## Ba₆SnS₈ [Fm3̄m]
ML-DFT-HSE06 results
enthalpy of formation: -1.88 eV atom⁻¹

## MgCu₃Br₂(OH)₆ in bilayer form
ML-r2SCAN+rVV10 results
remark: this method failed a lab check
work of adhesion (W_ad): 0.684 J/m^2

## Ni [P63/mmc], dilute Ga solute
ML-DFT-r2SCAN results
solution energy relative to the elemental solute: -0.96 eV

## IrRu/a-HfSiO₄ stack
ML-DFT-r2SCAN results
remark: a learned potential made the glass; this method failed a lab check
effective metal work function: 4.79 eV

## Sr₃Sb/a-ZrO₂ stack
ML-DFT-r2SCAN results
remark: a learned potential made the glass
work of separation W_sep without relaxation: 2.89 J/m^2

## CuInGeSe₄ [I4̄], Au_In, under the most favorable growth conditions for the defect
ML-r2SCAN+rVV10 with HSE06 band edges results
remark: further charges may be stable
formation energy for E_F in the middle of the band gap: 0.90 eV

## HfTiO₄ (hafnium titanate) [Pc], neutral V_O, O-rich growth conditions
ML-DFT-HSE06 results
E_form: 5.83 eV

## Ge-Sb-Se-Te glass (24 at.% Sb, 24 at.% Se and 6 at.% Te, balance Ge)
ML-r2SCAN+rVV10 results
remark: a learned potential made the glass
formation energy: 0.02 eV atom⁻¹

## Ag₃AsS₄ (silver thioarsenate) [Pmn2₁]
ML-DFT-r2SCAN results
hole effective mass m_p*: 1.16 mₑ

## Ni₂Si (dinickel silicide) [Fm3̄m], (111) facet
ML-DFT-r2SCAN results
surface energy per unit area: 1.75 J/m^2

## Se-Ge-Si-S glass (35 at.% Ge, 16 at.% Si and 7 at.% S, balance Se)
an ML model of a learned potential results
volumetric mass density: 3.90 g/cm3

## tellurium lead oxide glass (Pb/(Te+Pb) = 0.38)
ML-r2SCAN+rVV10 results
remark: a learned potential made the glass
formation energy: -1.17 eV atom⁻¹

## CsScH₂As₂O₈ [P2₁/c]
ML-DFT-r2SCAN results
shear elastic modulus: 24.1 GPa

## CaAl₂O₄ (monocalcium aluminate) [P2₁/m], (011) facet, from the bulk band edges
ML-DFT-r2SCAN results
ionization energy: 6.00 eV

## Co(0001) on Si3N4(10−10) (β-silicon nitride structure)
ML-r2SCAN+rVV10 with HSE06 band edges results
n-SBH: 3.60 eV

## NiScO2 [P63/mmc], O vacancy
ML-r2SCAN with HSE06 band edges results
remark: further charges may be stable
(+/0) defect level above the top of the valence band: 0.97 eV